{"formula": "KIn₁₈As₃Pd₇(102) slab", "sg": "P2₁/c", "xc": "ML-RPBE", "adsorption energy of S by RPBE [eV]": -0.67}
{"formula": "CaHf₄Zn₂C₂(101̄2) slab", "sg": "P6/mmm", "xc": "an ML model of the study of adsorption in HSE06+D4 (starting from r2SCAN's structures)", "adsorption energy of O by HSE06+D4 [eV]": -3.34}
{"formula": "Cu₁₂Sn₃BIr(010) slab", "sg": "Cmcm", "xc": "an ML model of the study of adsorption in HSE06+D4 (starting from r2SCAN's structures)", "adsorption energy of CO by HSE06+D4 [eV]": -0.82}
{"formula": "W₃Ru₃Cd(102) slab", "sg": "Pbcm", "xc": "ML-RPBE", "adsorption energy of N by RPBE [eV]": -1.36}
{"formula": "HfPt₄Al(103) slab", "sg": "P4/mmm", "xc": "ML-BEEF-vdW, on RPBE's structures", "adsorption energy of H by BEEF-vdW [eV]": -0.39}
{"formula": "Al9Zn3Ag2Pd4", "sg": "P63/mmc", "case": "(11-21) surface", "xc": "ML-r2SCAN", "adsorption energy of NH3 by r2SCAN [eV]": -1.03}
{"formula": "Fe₃Ni₈(113) slab", "sg": "C2/m", "xc": "ML-RPBE", "adsorption energy of O by RPBE [eV]": 0.02}
{"formula": "Mn₂Fe₅Al(001) slab", "sg": "I4/mmm", "xc": "ML-r2SCAN", "adsorption energy of H by r2SCAN [eV]": -0.66}
{"formula": "Ti₉N₁₁(103) slab", "sg": "P4/mmm", "xc": "an ML model of the study of adsorption in HSE06+D4 (starting from r2SCAN's structures)", "adsorption energy of H by HSE06+D4 [eV]": -0.86}
{"formula": "LiSrAlSb2", "sg": "P3m1", "case": "(10-10) surface", "xc": "ML-RPBE", "adsorption energy of O by RPBE [eV]": -0.61}
{"formula": "Hf₃Se₂(112̄3) slab", "sg": "R3̄c", "xc": "ML-r2SCAN", "adsorption energy of N by r2SCAN [eV]": -3.09}
{"formula": "FePd3Al4", "sg": "Im-3m", "case": "(111) surface", "xc": "ML-RPBE", "adsorption energy of CO by RPBE [eV]": -0.99}